Surrogate-model predictions

We ran ML-predicted r²SCAN+rVV10 on tetragonal CuAl$_2$(110) grown on cubic InP(111)B (remark: this method failed a lab check: work of separation) and found that its interface separation energy is 1.6 J m-2.
When orthorhombic Cu$_3$Sn(001) grown on hexagonal NbAu$_2$(10-11) is calculated with ML-predicted r²SCAN+rVV10, the interface separation energy is 2.52 J m-2.
When I-43d Cu15Si4(100) on Fm-3m NdSe(100) is calculated with ML-predicted r²SCAN+rVV10, the interface separation energy is 1.83 J m-2.
We ran ML-predicted r²SCAN+rVV10 on P-421c Pd4Se(001) on P63/mmc Ta2AlC(0001) and found that its interface separation energy is 5.16 J m-2.
When P4/nmm SrHCl(001) on I41/amd HfSiO4(110) is calculated with ML-predicted r²SCAN+rVV10, the interface separation energy is 0.28 J m-2.
We ran ML-predicted r²SCAN+rVV10 on cubic RuSi(110) grown on orthorhombic SrSnO$_3$(001) and found that its interface separation energy is 2.1 J m-2.
We ran ML-predicted r²SCAN+rVV10 on tetragonal CuAl$_2$(211) grown on cubic FeRh(110) and found that its interface separation energy is 3.55 J m-2.
We ran ML-predicted r²SCAN+rVV10 on orthorhombic Ti$_6$Ge$_5$(110) grown on C15 YPt$_2$(111) and found that its interface separation energy is 3.67 J m-2.